Compound & Space group & Case & Theory & Remark & E(+/0) - E$_{VBM}$ [eV] \\
\hline
As$_{2}$Ga$_{9}$In$_{3}$P$_{10}$ & Cc & P vacancy defect ($\mathrm{v_{P}}$) & ML-HSE06 hybrid DFT & further charges may be stable & 0.99 \\
CaO$_{2}$Zn & Pna2$_{1}$ & O vacancy defect ($\mathrm{v_{O}}$) & ML-r2SCAN with HSE06 band edges & further charges may be stable & 2.38 \\